# Estimates from a network trained on simulations for possibly hypothetical materials

Crystal & Space group & Theory & Result \\
\hline
cubic Ni$_9$Co$_3$In$_2$Sc$_{24}$ & Im$\bar{3}$ & ML-r2SCAN meta-GGA & interband ε$_2$ at 0.5 eV 60 \\
hexagonal In$_6$Sr$_2$BaO$_{12}$ & P$\bar{6}$ & ML-r2SCAN meta-GGA & second-order elastic constant C$_{11}$ 216 GPa \\
MgB$_4$ (001) with a TeO$_2$ (100) overlayer & - & ML-r2SCAN+rVV10 & minimum distance across the interface d$_{min}$ 1.5 angstrom \\
monoclinic HgVNpH$_2$O$_7$ & P2$_1$ & ML-r2SCAN shifted to the HSE06 gap & estimated absorption threshold measured from the band-gap energy 0.11 eV \\
orthorhombic PdAu$_2$Y & Cmcm & ML-r2SCAN meta-GGA & SOC-corrected formation energy -0.8 eV per atom \\
Y16Nb3Co24W & P-1 & ML-r2SCAN meta-GGA & Fermi-surface rms average of v$_F$ 1.6 ×10⁵ m/s \\
orthorhombic Sn$_3$Ge$_{16}$PbO$_{36}$ & C222$_1$ & ML-r2SCAN+rVV10 & hole DOS effective mass 8 m_0 \\
cubic GaZnIrSc & F$\bar{4}$3m & ML-r2SCAN meta-GGA & interband ε$_2$ at 1 eV 13 \\
cubic Dy$_3$WO$_9$B & I23 & ML-r2SCAN meta-GGA & below-bandgap Fresnel reflectance 0.11 \\
trigonal AlY$_2$Li$_3$N$_4$ & P$\bar{3}$m1 & ML-r2SCAN meta-GGA & rate of change of the band gap with pressure -3 meV/GPa \\
triclinic Ga$_3$TlSi$_2$C$_2$I$_2$O$_{12}$ & P$\bar{1}$ & ML-r2SCAN+rVV10 shifted to the HSE06 gap & long-wavelength birefringence 0.15 \\
rhombohedral C$_6$H$_{14}$Cl$_6$As$_2$Pt & R$\bar{3}$m & ML-r2SCAN+rVV10 shifted to the HSE06 gap & long-wavelength birefringence 0.06 \\
In0.1875Al0.125Ga0.6875As/Si0.96875Ge0.03125 on Ge(110) & - & ML-HSE06+SOC & estimated band gap E$_g$ of the second layer 0.9 eV \\
monoclinic Co$_4$P$_3$S & Pm & ML-r2SCAN+rVV10 & Young's modulus 267 GPa \\
Ba4Ag3Cu & Pmm2 & ML-r2SCAN meta-GGA & resistivity × MFP, worst axis 33 ×10⁻¹⁶ Ω m² \\
hexagonal RhTi$_6$Se$_2$ & P$\bar{6}$2m & ML-r2SCAN meta-GGA & estimated band gap with SOC 0.0 eV \\
hexagonal Pt$_5$TaTi$_5$O & P$\bar{6}$m2 & ML-r2SCAN meta-GGA & net magnetization 0.00 μ_B/atom \\
triclinic RuBiY$_2$O$_6$ & P$\bar{1}$ & ML-r2SCAN meta-GGA & maximum phonon frequency 653 cm⁻¹ \\
SrCoAl2 & Pnma & ML-r2SCAN meta-GGA & colour parameter L* 75 \\
BaCa2RhO5 & P2 & ML-r2SCAN+U and HSE06 & (e$_{31}$,f²/ε)_max 0.5 GPa \\
rhombohedral AuSc$_2$Si$_{16}$ & R3m & ML-r2SCAN meta-GGA & cohesive energy 4.6 eV per atom \\
hexagonal Zn$_3$Zr$_{10}$Sb$_3$ & P$\bar{6}$2m & ML-r2SCAN meta-GGA & net magnetization 0.00 μ_B/atom \\
Ti2AlFeAu6 & P-3m1 & ML-r2SCAN meta-GGA & localized surface plasmon resonance quality factor −ε$_1$/ε$_2$ at 633 nm 0.1 \\
orthorhombic Pb$_2$Pd & Cmce & ML-r2SCAN meta-GGA & unscreened Drude plasma frequency ħω_p 4.7 eV \\